| Formula | Symmetry | System | Theory | Ionization energy [eV] |
|---|---|---|---|---|
| ZnIn2P2(10-11) surface | #194 | from the bulk band edges | ML-r²SCAN+rVV10 | 4.0 |
| Ba6GeO8(331) surface | #225 | from the bulk band edges | ML-r²SCAN | 2.8 |